Within ML-r2SCAN meta-GGA, Be solute in Al at 750 K is found to have a free energy of segregation to grain boundaries of -0.37 eV. Pt7Al (Fm-3m) was studied in ML-r2SCAN meta-GGA, where its plasma frequency equals 5.75 eV. As solute in Ir at 650 K was studied in ML-r2SCAN meta-GGA, where its free energy of segregation to grain boundaries equals -1.12 eV. Within ML-HSE06 hybrid DFT, hexagonal AgScSrSe₃ (P6̄) is found to have a predicted band gap of 1.62 eV. orthorhombic Ti₉Ca₁₅Sr₃Se₂O₄₀ (Amm2) was studied in ML-r2SCAN meta-GGA, where its electronic permittivity by r2SCAN equals 4.33. Within ML-r2SCAN+rVV10, amorphous Al9S91 (remark: a learned potential made the glass) is found to have a formation energy of -0.14 eV/atom. Within ML-GGA-PBEsol, tetragonal In₆NbY (I4mm) is found to have an energy of formation of -0.27 eV per atom. Na2Y3ThW4N13 (Pc) was studied in ML-r2SCAN meta-GGA, where its electronic permittivity equals 6.95. Within ML-vdW-DF-cx, SbTeS2 (P1) is found to have an energy of formation of -0.09 eV per atom. O-terminated diamond(111) covered by YZn₁₂ was studied in ML-r2SCAN with HSE06 band edges (remark: this method failed a lab check), where its electron barrier equals 4.32 eV. orthorhombic samarium oxycarbonate (Cmcm) was studied in ML-r2SCAN meta-GGA, where its energy of formation equals -3.02 eV per atom. a-Al₁₇.₄Lu₉.₅Hf₆.₄Si₄.₅O₆₂.₂ was studied in ML-r2SCAN with HSE06's shift (remark: a learned potential made the glass; this method failed a lab check), where its predicted Tauc gap equals 5.87 eV. P-3m1 Er2O2Se(0001) on Amm2 BaTiO3(100) was studied in ML-r2SCAN+rVV10 (remark: this method failed a lab check), where its work of separation equals 1.56 J/m². Within ML-r2SCAN meta-GGA, a (100) slab of orthorhombic AgClSe (Pnma) is found to have an ionization potential of 5.68 eV. A neutral terbium monovacancy in trigonal Ga₂TbGe₂ (P3̄m1) (Tb-rich) was studied in ML-r2SCAN meta-GGA, where its defect formation energy equals 2.65 eV. Within ML-r2SCAN with HSE06 band edges, Pb on Bi's site in HoBi2O4Br (P4/mmm) (remark: further charges may be stable; 4f levels left out) is found to have a transition level above valence band (+1/0) of 0.40 eV.